Estimates from a network trained on simulations for known or invented materials

| Crystal | Space group | System | Theory | Remark | Result |
|---|---|---|---|---|---|
| K<sub>4</sub>Ag<sub>2</sub>PdNi | No. 38 | - | ML-r2SCAN+rVV10 | - | estimated band gap 0.0 eV |
| Mn<sub>3</sub>V<sub>2</sub>OsPdC<sub>2</sub> | No. 123 | - | ML-r2SCAN | - | bulk modulus K 187 GPa |
| amorphous In51W35B14 oxide | - | - | ML-r2SCAN | a learned potential made the glass | ε(0) 12 |
| glassy tin-germanium-antimony-tellurium (44 at.% Sn, 12 at.% Ge, 12 at.% Sb and 32 at.% Te) | - | - | ML-r2SCAN+rVV10 | a learned potential made the glass | Young's modulus 33 GPa |
| amorphous Ta55Zr33Si7Al5 oxide | - | - | ML-r2SCAN+rVV10 | a learned potential made the glass | Young's modulus 102 GPa |
| CaMg<sub>2</sub>N<sub>2</sub> | No. 164 | Mg and Ca on each other's sites, charge: 0 | ML-r2SCAN | - | energy cost of swapping two nearby atoms 2.2 eV |
| CsGdTe<sub>2</sub> | No. 227 | antisite Gd on the Cs sublattice, in the growth that favours it most | ML-r2SCAN+rVV10 with HSE06 band edges | further charges may be stable | formation energy (E<sub>F</sub> = E<sub>g</sub>/2) 0.4 eV |
| Ir with V in solid solution (450 K) | - | - | ML-r2SCAN | - | GB segregation free energy -0.2 eV |